Machine-learning estimates, not calculations

Within ML-predicted r2SCAN+rVV10, a film of Ta(110) on ZnO(11-20) (remark: this method failed a lab check: work of separation) is found to have a work of separation W_sep of 3 J/m2.
Within ML-predicted r2SCAN+rVV10, a film of K3AuO(110) on SrMoO4(001) is found to have a work of separation W_sep of 0.3 J/m2.
P4/mmm TiAl(101) on Cmcm YGe(001) was studied in ML-predicted r2SCAN+rVV10, where its work of separation W_sep equals 2.2 J/m2.
Within ML-predicted r2SCAN+rVV10, a film of Ti2AlN(0001) on Ir(111) is found to have a work of separation W_sep of 6.4 J/m2.
Within ML-predicted r2SCAN+rVV10, a film of MgTi2O5(110) on SrO(100) is found to have a work of separation W_sep of 1.1 J/m2.
Within ML-predicted r2SCAN+rVV10, a film of ZrB2(10-11) on cubic La2O3(110) (remark: this method failed a lab check: work of separation) is found to have a work of separation W_sep of 1.3 J/m2.
a film of Ta(110) on Co2FeAl(100) was studied in ML-predicted r2SCAN+rVV10, where its work of separation W_sep equals 5.6 J/m2.
Within ML-predicted r2SCAN+rVV10, R-3m As(0001) on P-3m1 Ba5Nb4O15(0001) (remark: this method failed a lab check: work of separation) is found to have a work of separation W_sep of 0.3 J/m2.
Within ML-predicted r2SCAN+rVV10, a film of LaSe(100) on RuSi(100) (remark: this method failed a lab check: work of separation) is found to have a work of separation W_sep of 2.2 J/m2.
a film of Ta(100) on MgSiAs2(110) was studied in ML-predicted r2SCAN+rVV10 (remark: this method failed a lab check: work of separation), where its work of separation W_sep equals 3.3 J/m2.
I4/mmm In(101) on F-43m GaSb(111)A was studied in ML-predicted r2SCAN+rVV10 (remark: this method failed a lab check: work of separation), where its work of separation W_sep equals 1 J/m2.
Within ML-predicted r2SCAN+rVV10, a film of ScTe(10-13) on rhombohedral InSe(0001) (remark: this method failed a lab check: work of separation) is found to have a work of separation W_sep of 1.2 J/m2.
Sn(100) in contact with MnP-structured NiGe(210) was studied in ML-predicted r2SCAN+rVV10 (remark: this method has passed no lab check, and failed one on pairs that react), where its work of separation W_sep equals 1.8 J/m2.
Amm2 KNbO3(010) on Cmc21 ZrGeTe4(010) was studied in ML-predicted r2SCAN+rVV10, where its work of separation W_sep equals 0.4 J/m2.
Within ML-predicted r2SCAN+rVV10, a film of ScSi(001) on Ru4Si3(001) is found to have a work of separation W_sep of 3.2 J/m2.
a film of Ca(110) on Mg(10-10) was studied in ML-predicted r2SCAN+rVV10, where its work of separation W_sep equals 1.1 J/m2.